- YMg2FeGaP4 in Pnma: ML-r²SCAN+rVV10 formation energy per atom -0.77 eV/atom
- AlAs$_{3}$Mg$_{12}$ in P6$_{3}$mc, no. 186: ML-r2SCAN formation energy per atom -0.28 eV/atom
- As$_{4}$BeGa$_{2}$Sn in I$\bar{4}$, no. 82: ML-HSE06 formation energy per atom -0.34 eV/atom
- CdKRbH4 in Cmcm, #63: ML-r2SCAN formation energy per atom -0.20 eV/atom
- Mg2Mn3Ga9Pt2 in R-3m: ML-r2SCAN formation energy per atom -0.32 eV/atom
- C$_{18}$CdSi$_{17}$Ta$_{36}$ in P$\bar{6}$m2, no. 187: ML-r2SCAN formation energy per atom -0.55 eV/atom
- Li$_{17}$NaNb$_{18}$O$_{36}$ in P$\bar{3}$m1, no. 164: ML-r2SCAN formation energy per atom -2.55 eV/atom
- CoNi3Pt in P21/m: ML-r2SCAN formation energy per atom -0.04 eV/atom
- ordered Si$_{0.75}$Sn$_{0.125}$Ge$_{0.125}$Te in Cmcm, no. 63: ML-r²SCAN+rVV10 formation energy per atom 0.06 eV/atom
- La$_{2}$O$_{3}$RhTe$_{6}$Y$_{3}$ in P2, no. 3: ML-r²SCAN+rVV10 formation energy per atom -2.28 eV/atom
- O$_{12}$RuSiZr$_{4}$ in Pmn2$_{1}$, no. 31: ML-r2SCAN formation energy per atom -3.12 eV/atom
- Si3NaPa2Te6 in C2/m: ML-r²SCAN+rVV10 formation energy per atom -0.58 eV/atom
- YTa63N64 in Fm-3m: ML-r2SCAN formation energy per atom -1.01 eV/atom
- BiMg$_{2}$O$_{6}$Os in P2$_{1}$/c, no. 14: ML-r2SCAN formation energy per atom -1.85 eV/atom
- Cs$_{2}$Mg$_{3}$Se$_{6}$Zr in R$\bar{3}$m, no. 166: ML-r2SCAN formation energy per atom -1.51 eV/atom
- O$_{4}$ScTa in I4$_{1}$md, no. 109: ML-HSE06 formation energy per atom -3.31 eV/atom
- As$_{9}$Cd$_{7}$CoK$_{7}$ in P4/nmm, no. 129: ML-r²SCAN+rVV10 formation energy per atom -0.46 eV/atom
- MnRh$_{3}$Sb$_{4}$ in Aem2, no. 39: ML-r2SCAN formation energy per atom -0.43 eV/atom
- At$_{2}$V in P$\bar{3}$m1, no. 164: ML-r2SCAN formation energy per atom -0.62 eV/atom
- Ni3GeO5 in C2/m: ML-r²SCAN+U+rVV10 formation energy per atom -1.43 eV/atom
- PtSeO in F-43m: ML-HSE06 formation energy per atom -0.38 eV/atom
- N$_{2}$V$_{6}$Zr$_{11}$ in R$\bar{3}$m, no. 166: ML-r2SCAN formation energy per atom -0.37 eV/atom
- AgAl$_{2}$Ca in Cmcm, no. 63: ML-r2SCAN formation energy per atom -0.32 eV/atom
- NaAg3Ge4Sn3Te12 in R3c: ML-r²SCAN+rVV10 formation energy per atom -0.17 eV/atom